These calculated values have been blurred a little, so none is exact.

For CH on WSe2 (remark: this method failed a lab check: barrier for holes), we find the approximate r2SCAN+rVV10 with HSE06 band edges band offset VBM(WSe$_{2}$) − VBM(CH) to be about -0.08 eV.
Within the approximate r2SCAN+rVV10 with HSE06 band edges approximation, the band offset VBM(LaOBr) − VBM(BiOCl) for a bilayer with BiOCl on top of LaOBr (remark: this method failed a lab check: barrier for holes) takes the value about -0.11 eV.
[approximate r2SCAN+rVV10 with HSE06 band edges] The band offset VBM(phosphorene) − VBM(PbI$_{2}$) for a bilayer with PbI$_{2}$ on top of phosphorene (remark: this method failed a lab check: barrier for holes) is about 1.3 eV.
For Mo0.5W0.5S2 on PtS2 (remark: this method failed a lab check: barrier for holes), the band offset VBM(PtS$_{2}$) − VBM(Mo$_{0.5}$W$_{0.5}$S$_{2}$) at the approximate r2SCAN+rVV10 with HSE06 band edges level of theory is about -0.7 eV.
Density functional theory with approximate r2SCAN+rVV10 with HSE06 band edges puts the band offset VBM(Mo$_{0.25}$W$_{0.75}$Se$_{2}$) − VBM(MoSTe) for a bilayer with MoSTe on top of Mo$_{0.25}$W$_{0.75}$Se$_{2}$ (remark: this method failed a lab check: barrier for holes) at -0.3 eV.
Question: For a bilayer with Mg(OH)$_{2}$ on top of SnS (remark: this method failed a lab check: barrier for holes), what is the band offset VBM(SnS) − VBM(Mg(OH)$_{2}$) in approximate r2SCAN+rVV10 with HSE06 band edges? Answer: about 0.70 eV.
The band offset VBM(ZrS$_{2}$) − VBM(WSSe) for a bilayer with WSSe on top of ZrS$_{2}$ (remark: this method failed a lab check: barrier for holes), according to approximate r2SCAN+rVV10 with HSE06 band edges, is about -2.16 eV.
Approximate r2SCAN+rVV10 with HSE06 band edges puts the band offset VBM(arsenene) − VBM(PbI$_{2}$) for a bilayer with PbI$_{2}$ on top of arsenene (remark: this method failed a lab check: barrier for holes) at 0.9 eV.
Density functional theory with approximate r2SCAN+rVV10 with HSE06 band edges puts the band offset VBM(InSe) − VBM(MgI$_{2}$) for a bilayer with MgI$_{2}$ on top of InSe (remark: this method failed a lab check: barrier for holes) at about 0.58 eV.
System: MoTe2 on PtSeTe (remark: this method failed a lab check: barrier for holes); functional: approximate r2SCAN+rVV10 with HSE06 band edges; band offset VBM(PtSeTe) − VBM(MoTe$_{2}$): 0.08 eV.
Approximate r2SCAN+rVV10 with HSE06 band edges band offset VBM(ZrS$_{2}$) − VBM(LaOCl) for LaOCl on ZrS2 (remark: this method failed a lab check: barrier for holes): 0.8 eV.
The approximate r2SCAN+rVV10 with HSE06 band edges result for the band offset VBM(SnSe$_{2}$) − VBM(ZrSSe) of ZrSSe on SnSe2 (remark: this method failed a lab check: barrier for holes) is -0.17 eV.
With exchange and correlation described by approximate r2SCAN+rVV10 with HSE06 band edges, the band offset VBM(MoS$_{2}$) − VBM(HfS$_{3}$) for HfS3 on MoS2 (remark: this method failed a lab check: barrier for holes) is about 0.4 eV.
